{"compound": "NiUO4", "space_group": "R3, rhombohedral", "method": "ML-r2SCAN+U", "hole effective mass mh* [m₀]": 4.2}
{"compound": "crystalline HfZrN2/amorphous SiO2 gate stack", "method": "ML-r2SCAN", "remark": "a learned potential made the glass", "ideal work of separation with unrelaxed surfaces [J/m2]": 0.79}
{"compound": "K2CaS2", "space_group": "P-3m1", "method": "ML-r2SCAN+rVV10", "heat of formation [eV/atom]": -1.71}
{"compound": "crystalline Zr3TaN4/amorphous ZrO2 gate stack", "method": "ML-r2SCAN", "remark": "a learned potential made the glass; this method failed a lab check", "eWF [eV]": 3.73}
{"compound": "non-crystalline GeSbTeS (atomic ratio Ge:Sb:Te:S = 29:10:37:24)", "method": "ML-r2SCAN+rVV10", "remark": "a learned potential made the glass", "elastic modulus (E) [GPa]": 22.1}
{"compound": "ThMn3Al12B4Ru4", "space_group": "C2, monoclinic", "method": "ML-r2SCAN", "heat of formation [eV/atom]": -0.49}
{"compound": "HfO(SO4)", "space_group": "C2/c", "method": "ML-r2SCAN", "hole effective mass mh* [m₀]": 3.4}
{"compound": "TiNi8Zn2", "space_group": "C2/m, monoclinic", "method": "ML-r2SCAN", "Drude plasma energy ħΩ_p [eV]": 2.98}
{"compound": "non-crystalline La–Ga–Al–O–N (31.8 at.% La, 7.4 at.% Ga, 4.4 at.% Al, 39 at.% O and 17.5 at.% N)", "method": "ML-r2SCAN", "remark": "a learned potential made the glass", "formation energy per atom (ΔEf) [eV/atom]": -2.52}
{"compound": "Sn(100)/ML BiOCl", "method": "ML-r2SCAN+rVV10 with HSE06 band edges", "remark": "this method failed a lab check", "n-type Schottky barrier height [eV]": -0.23}
{"compound": "RuB2(110)/As2Te3(100)", "method": "ML-r2SCAN+rVV10", "remark": "this method failed a lab check", "work of separation W_sep [J/m2]": 1.06}
{"compound": "Pd2AlGa", "space_group": "P63/mmc, hexagonal", "system": "(10-10) surface plane", "method": "ML-PBEsol", "work function [eV]": 4.48}